Machine-learning estimates, not calculations

- TiN(001) on BN(110) (zinc blende structure): surrogate r2SCAN+rVV10 (remark: this method failed its lab check) work of separation W_sep 1.06 J/m^2
- Ti9Se2(010) covered by CrB(111): surrogate r2SCAN+rVV10 work of separation W_sep 3.02 J/m^2
- Cu2CdSiS4(110) covered by LuVO4(110): surrogate r2SCAN+rVV10 work of separation W_sep 0.52 J/m^2
- I4/mmm Pa(110) on P63/mmc Os(10-11): surrogate r2SCAN+rVV10 work of separation W_sep 5.84 J/m^2